These calculated values have been blurred a little, so none is exact

## SiC [P63mc], mobile interstitial Ru [0], 4H
approximate r2SCAN results
migration barrier (within the (0 0 1) plane): 1.64 eV

## SrTiO3, mobile interstitial F carrying total charge -1, tetragonal
approximate r2SCAN results
activation energy for migration (within the (1 1 0) plane): 1.17 eV

## wurtzite ZnO, Co interstitial carrying total charge +2, unpaired electrons: 3
approximate HSE06 results
hopping barrier for long-range diffusion (within the (0 0 1) plane): 0.49 eV

## TiN [Fm-3m], Zn hopping via vacancies, rock-salt, on Ti's site, paired with a vacancy of Ti
approximate r2SCAN results
migration barrier (in all three dimensions): 3.23 eV

## GaP [F-43m], B_Ga–V_Ga complex carrying total charge -3, zinc-blende
approximate r2SCAN results
remark: The lowest form's or the saddle's largest moves, in the smaller cell and then in HSE06, add up to over 0.8 Å, so HSE06's value is less sure
migration energy (in all three dimensions): 3.51 eV

## Al2O3, Ge on interstitial sites [+4], corundum
approximate HSE06 results
migration barrier (in all three dimensions): 3.05 eV

## zinc-blende BAs, vacancy-assisted Ga on B sites (with V_B), q = -3
approximate HSE06 results
remark: The r2SCAN search in 216 sites also met a path whose top is at only about 3.4 eV
hopping barrier for long-range diffusion (in all three dimensions): 3.97 eV

## Y2O3 [Ia-3], O-site S with an adjacent O vacancy [+2], bixbyite
approximate HSE06 results
rate-limiting migration barrier (in all three dimensions): 3.23 eV

## AlAs [F-43m], Hf(Al) diffusing via V(Al) with charge -2, zinc-blende
approximate r2SCAN results
rate-limiting migration barrier (in all three dimensions): 2.28 eV

## Ga2O3 [C2/m], Zn migration by the vacancy mechanism, β-phase, on Ga's site, paired with a vacancy of Ga, charge -4
approximate r2SCAN results
remark: The guest and the vacancy have formal charges of one sign, so they may repel, and be kept together only by the definition
hopping barrier for long-range diffusion (along [0 0 1]): 1.83 eV

## rhombohedral YOF, Ru_int carrying total charge +2
approximate r2SCAN results
remark: r2SCAN's barrier changed by +0.42 eV from the smaller supercell to the larger, so it may not be converged in the cell's size; In r2SCAN the search met a form with two or more host atoms on other elements' sites, 3.0 eV under the path's top; If the spin changes on the way, to 2 unpaired electrons, the barrier in r2SCAN could be as low as 4.18 eV; If the spin changes on the way, to 2 unpaired electrons, the barrier in HSE06 could be as low as 4.18 eV
migration energy (within the (0 0 1) plane): 5.16 eV

## SiGe, -1 state of the interstitial B atom, ordered zinc-blende
approximate r2SCAN results
diffusion barrier (in all three dimensions): 0.34 eV

## Y3Al5O12, 0 state of S on the O site paired with a O vacancy, garnet
approximate r2SCAN results
remark: At the highest saddle the closed shell isn't the lowest electronic state
migration enthalpy (along [1 -1 -1]): 3.81 eV

## AlN [P63mc], O migration by the vacancy mechanism, wurtzite, on N's site, paired with a vacancy of N, charge +2
approximate HSE06 results
remark: The guest and the vacancy have formal charges of one sign, so they may repel, and be kept together only by the definition
activation energy for migration (within the (0 0 1) plane): 3.77 eV

## InGaAs2, diffusing Au interstitials carrying total charge +1, ordered zinc-blende
approximate HSE06 results
migration barrier (within the (0 0 1) plane): 0.64 eV

## GaN [P63mc], diffusing Ca interstitials with charge +2, wurtzite
approximate HSE06 results
kinetic barrier to long-range diffusion (within the (0 0 1) plane): 1.6 eV

## YF3 [Pnma], interstitial C diffusion, orthorhombic, charge +4
approximate HSE06 results
hopping barrier for long-range diffusion (along [0 1 0]): 1.81 eV

## bulk 2H-WSe2, Fe on interstitial sites [0], unpaired electrons: 2
approximate r2SCAN results
long-range migration barrier (within the (0 0 1) plane): 0.62 eV

## ZrSiO4 [I41/amd], P(i) carrying total charge -1, zircon-type
approximate r2SCAN results
kinetic barrier to long-range diffusion (along [0 0 1]): 0.67 eV

## MgO, Pd atom at an interstitial site carrying total charge +2, rock-salt
approximate HSE06 results
migration barrier (in all three dimensions): 1.14 eV

## WS2 [P63/mmc], Cl_S + V_S complex in the +1 charge state, bulk 2H
approximate HSE06 results
remark: At the highest saddle the closed shell isn't the lowest electronic state
rate-limiting migration barrier (at least along [1 0 0]): 3.35 eV

## Si3N4, La_i^+3, β-phase
approximate r2SCAN results
migration enthalpy (along [0 0 1]): 0.02 eV

## rutile SnO2, La(Sn) diffusing via V(Sn) carrying total charge -5
approximate HSE06 results
remark: The guest and the vacancy have formal charges of one sign, so they may repel, and be kept together only by the definition
long-range migration barrier (along [0 0 1]): 3.57 eV

## CdTe [F-43m], In migration by the interstitial mechanism, zinc-blende, charge +1
approximate r2SCAN results
migration barrier (in all three dimensions): 0.27 eV

## Ge, interstitial Sn atom in the 0 charge state, diamond-cubic
approximate r2SCAN results
remark: The lowest form's or the saddle's largest moves, in the smaller cell and then in HSE06, add up to over 0.8 Å, so HSE06's value is less sure
migration barrier (in all three dimensions): 1.22 eV

## fcc Ir, vacancy-mediated Pt_Ir (V_Ir partner)
approximate r2SCAN results
migration barrier (in all three dimensions): 2.81 eV

## In2O3 [Ia-3], Co in interstitial configuration carrying total charge +3, bixbyite
approximate HSE06 results
remark: At the highest saddle the closed shell isn't the lowest electronic state; If the spin changes on the way, to 2 unpaired electrons, the barrier in r2SCAN in the smaller cell could be as low as 1.27 eV; If the spin changes on the way, to 4 unpaired electrons, the barrier in r2SCAN could be as low as 1.04 eV; If the spin changes on the way, to 4 unpaired electrons, the barrier in HSE06 could be as low as 0.83 eV
energy barrier for diffusion (excluding formation) (in all three dimensions): 1.85 eV

## CaF2 [Fm-3m], diffusing As interstitials, q = +3, fluorite-type
approximate r2SCAN results
remark: 3 of the search's elastic bands or relaxations gave no result, which could hide a lower path; r2SCAN's barrier changed by -0.37 eV from the smaller supercell to the larger, so it may not be converged in the cell's size; The lowest form's or the saddle's largest moves, in the smaller cell and then in HSE06, add up to over 0.8 Å, so HSE06's value is less sure
long-range migration barrier (in all three dimensions): 2.62 eV